Surrogate-model predictions

monoclinic Ga₂O₃, (Nb_Ga–Kᵢ) defect complex | estimated HSE06 (remark: shallow levels aren't counted) | transition level above valence band (+2/+1) 3.17 eV
wurtzite GaN (P6₃mc), (Ca_Ga–Sc_Ga) defect complex | ML-predicted HSE06 (remark: shallow levels aren't counted) | transition level above valence band (0/-1) 0.52 eV
4H-SiC, (Zn_Si–Nᵢ) defect complex | surrogate HSE06 (remark: shallow levels aren't counted) | transition level above valence band (-1/-2) 2.39 eV
w-AlN, (Fe_Al–Clᵢ) defect complex | ML-HSE06 (remark: shallow levels aren't counted) | transition level above valence band (0/-1) 3.58 eV
B4 ZnO, (Na_Zn–Cuᵢ) defect complex | estimated HSE06 (remark: shallow levels aren't counted) | transition level above valence band (+1/0) 1.5 eV
monoclinic ZrO₂ (P2₁/c), (Mn_Zr–Hᵢ) defect complex | ML-HSE06 (remark: shallow levels aren't counted) | transition level above valence band (+1/0) 1.58 eV
o-HfO₂ (Pca2₁), (Re_Hf–V_Hf) defect complex | estimated HSE06 (remark: shallow levels aren't counted) | transition level above valence band (-6/-7) 5.6 eV
zincblende Si₀.₅Ge₀.₅, (Al_Si–F_Ge) defect complex, alloy with ordered site occupancy | estimated HSE06 (remark: shallow levels aren't counted) | transition level above valence band (+2/+1) 0.41 eV
zincblende CdTe, (Re_Cd–Sn_Cd) defect complex | ML-HSE06 (remark: shallow levels aren't counted) | transition level above valence band (+3/+1) 0.59 eV
hexagonal La₂O₃, (Sn_La–Ta_La) defect complex | ML-HSE06 (remark: shallow levels aren't counted) | transition level above valence band (-1/-3) 4.75 eV
corundum (Al₂O₃), (Ca_Al–F_O) defect complex | ML-estimated HSE06 (remark: shallow levels aren't counted) | transition level above valence band (0/-2) 7.73 eV
quartz (SiO₂) (P3₂21), (Fe_Si–S_O) defect complex | ML-predicted HSE06 (remark: shallow levels aren't counted) | transition level above valence band (0/-1) 3.51 eV
diamond cubic Si (Fd-3m), (Cᵢ–Mnᵢ) defect complex | ML-estimated HSE06 (remark: shallow levels aren't counted) | transition level above valence band (0/-1) 1.04 eV
bixbyite In₂O₃ (Ia-3), (As_O–Nb_In) defect complex | surrogate HSE06 (remark: shallow levels aren't counted) | transition level above valence band (+5/+3) 1.01 eV
C (Fd-3m), Cd on C's site next to O on C's site | ML-predicted HSE06 (remark: shallow levels aren't counted) | transition level above valence band (+1/0) 0.99 eV
monoclinic ordered Hf₀.₅Zr₀.₅O₂ (Pc), (Ga_Hf–In_Zr) defect complex, alloy with ordered site occupancy | ML-HSE06 (remark: shallow levels aren't counted) | transition level above valence band (+1/0) 0.55 eV
BN (F-43m), S on N's site next to interstitial Co | ML-predicted HSE06 (remark: shallow levels aren't counted) | transition level above valence band (+2/+1) 3.54 eV
tungstenite (WS₂) (P6₃/mmc), chlorine in an interstitial position complexed with vanadium in an interstitial position | surrogate HSE06 (remark: shallow levels aren't counted) | transition level above valence band (+2/+1) 0.31 eV
beta-Si₃N₄ (P6₃/m), substitutional zirconium impurity at the silicon site complexed with vanadium in an interstitial position | surrogate HSE06 (remark: shallow levels aren't counted) | transition level above valence band (+2/+1) 2.08 eV
orthorhombic Si₂N₂O (Cmc2₁), (Se_N–Te_O) defect complex | ML-HSE06 (remark: shallow levels aren't counted) | transition level above valence band (+1/-1) 4.7 eV
zincblende GaAs (F-43m), substitutional tellurium impurity at the arsenic site complexed with vanadium in an interstitial position | estimated HSE06 (remark: shallow levels aren't counted) | transition level above valence band (+2/+1) 0.82 eV